These calculated values have been blurred a little, so none is exact

formula & case & theory & remark & result \\
\hline
monoclinic HfO2 & Nb on Hf's site next to Sc on Hf's site & approximate HSE06 & - & thermodynamic -1/-2 level above the valence band 4.89 eV \\
4H-SiC & As on Si's site next to F on C's site & approximate HSE06 & at or just beyond a band edge in HSE06 & transition level above valence band (0/-1) 2.83 eV \\